According to ML-r2SCAN, Sn22Ta78 amorphous alloy (remark: a learned potential made the glass) has a mean bond length of 2.96 Å.